Rough figures, taken from calculations and perturbed at random

We ran approximate r2SCAN on Zn migration by the vacancy mechanism in TaC (space group Fm-3m) (rock-salt, on Ta's site, paired with a vacancy of Ta) (remark: The lowest form has the vacancy as far from the guest as the definition allows, so they may repel, and be kept together only by the definition) and found that its kinetic barrier to long-range diffusion (in all three dimensions) is 5.01 eV.
When vanadium migration by the interstitial mechanism in Y3Al5O12 (space group Ia-3d) (garnet, charge +2, unpaired electrons: 3) is calculated with approximate DFT-r2SCAN, the 3D migration energy barrier Em is 1.68 eV.
When a vacancy of O next to a vacancy of Sr in tetragonal SrTiO3 is calculated with approximate HSE06 (remark: sensitive to the host's soft mode; the perfect host can distort, which the reference lacks), the binding energy at E_F = the conduction band's bottom is 0.28 eV.
When substitutional P on the Si site and substitutional La on the Hf site side by side in hafnon, HfSiO4 is calculated with approximate HSE06, the transition level below conduction band (0/-2) is 1.37 eV.